Output of a DFT surrogate for materials that may not exist.

When Ag2In2Se3S [C2, No. 5] is calculated with ML-r2SCAN, the clamped-ion polarisability is 35.2 Å³ per formula unit. We ran ML-r2SCAN+U on CaMo2PO6 [Cmc2_1, No. 36] and found that its net spin moment is 0.000 μB/atom. We ran ML-r2SCAN on Y3Mg4Au4 [Immm] and found that its shear sound velocity is 1.60 km s⁻¹. When the Ta-Rh-Mg compound Ta12RhMg3 [Pmmm, No. 47] is calculated with ML-r2SCAN, the density is 13.7 g cm⁻³. We ran ML-r2SCAN+rVV10 and r2SCAN on Cs2PbZn2Se4 (cesium lead zinc selenide) [C2/m, No. 12] and found that its maximum polar LO phonon wavenumber is 226 cm⁻¹. When TlIrO3 (thallium iridium oxide) [Pnma, No. 62] is calculated with ML-r2SCAN, the phonon free energy at 298 K is 15 meV/atom. We ran ML-r2SCAN+U on KCu2GaF8 (potassium copper gallium fluoride) [R3, No. 146] and found that its cell volume per atom is 13.2 Å³ per atom. When SrMgTe2 (strontium magnesium telluride) [R-3m, No. 166] is calculated with ML-r2SCAN, the net spin moment is 0.000 μB/atom.